Output of a DFT surrogate for known or invented materials.

R-3m MoB2(10-14)/R-3m CuAlO2(01-12) | ML-r2SCAN+rVV10 (remark: this method failed a lab check) | work of separation 1.44 J/m²
Pnma Ni2Si(101)/P21/m Zn3Mo2S9(001) | ML-r2SCAN+rVV10 (remark: this method failed a lab check) | work of separation 1.36 J/m²